Zn3Y2S6 in C2/m by ML-r2SCAN => elastic shear modulus 27.2 GPa